{"formula": "SnBaOTe", "sg": "Pnma, #62", "xc": "ML-r2SCAN and r2SCAN+rVV10", "static dielectric constant κ": 28.1}